Estimated by a model fitted to DFT

{"formula": "R-3m PdCoO2(01-12)/Fd-3m LuIr2(110)", "xc": "surrogate r²SCAN+rVV10", "interfacial work of separation [J/m²]": 2.83}
{"formula": "R-3m HgIn(10-14)/P-3m1 SnS2(0001)", "xc": "surrogate r²SCAN+rVV10", "remark": "this method failed a lab check: work of separation", "interfacial work of separation [J/m²]": 0.5}
{"formula": "P63/mmc Ti2GaN(10-10) on I4/mmm Bi2O2Se(101)", "xc": "surrogate r²SCAN+rVV10", "remark": "this method failed a lab check: work of separation", "interfacial work of separation [J/m²]": 1.06}
{"formula": "V(110) bonded to ζ-Fe2N-structured Mo2C(101)", "xc": "surrogate r²SCAN+rVV10", "remark": "this method has passed no lab check, and failed one on pairs that react", "interfacial work of separation [J/m²]": 5.13}
{"formula": "Imm2 Cu2SnTe3(121) on P212121 BaGeO3(001)", "xc": "surrogate r²SCAN+rVV10", "remark": "this method failed a lab check: work of separation", "interfacial work of separation [J/m²]": 0.59}
{"formula": "I4/mmm NbGa3(001) on Pn-3m Ag2O(100)", "xc": "surrogate r²SCAN+rVV10", "remark": "this method failed a lab check: work of separation", "interfacial work of separation [J/m²]": 3.02}
{"formula": "Fd-3m YRh2(111)/Pm-3m Sc3InN(111)", "xc": "surrogate r²SCAN+rVV10", "interfacial work of separation [J/m²]": 3.17}
{"formula": "Fm-3m Al(100)/Fm-3m AcH2(111)", "xc": "surrogate r²SCAN+rVV10", "interfacial work of separation [J/m²]": 1.37}
{"formula": "Fm-3m Al(110)/I41/amd TiO2(112)", "xc": "surrogate r²SCAN+rVV10", "remark": "this method failed a lab check: work of separation", "interfacial work of separation [J/m²]": 1.31}
{"formula": "P63/mmc V2AlC(0001) on C2/m Pt3Si(10-1)", "xc": "surrogate r²SCAN+rVV10", "interfacial work of separation [J/m²]": 4.71}
{"formula": "Pm-3m TiRu(100) on Pm-3m ZrIr3(111)", "xc": "surrogate r²SCAN+rVV10", "interfacial work of separation [J/m²]": 5}
{"formula": "Pm-3m ErMg(111)/Fm-3m CaTe(100)", "xc": "surrogate r²SCAN+rVV10", "remark": "this method failed a lab check: work of separation", "interfacial work of separation [J/m²]": 0.99}
{"formula": "P4/nmm ZrS(001)/P-6m2 TaN(10-10)", "xc": "surrogate r²SCAN+rVV10", "interfacial work of separation [J/m²]": 1.67}
{"formula": "Fm-3m Al(100) on Fddd RuGa2(001)", "xc": "surrogate r²SCAN+rVV10", "remark": "this method failed a lab check: work of separation", "interfacial work of separation [J/m²]": 2.83}
{"formula": "Fm-3m Au(111)/P21/c TlAsS2(001)", "xc": "surrogate r²SCAN+rVV10", "remark": "this method failed a lab check: work of separation", "interfacial work of separation [J/m²]": 0.67}
{"formula": "Al3Sc(111) bonded to TiSi2(010) (C54 type)", "xc": "surrogate r²SCAN+rVV10", "remark": "this method has passed no lab check, and failed one on pairs that react", "interfacial work of separation [J/m²]": 2.68}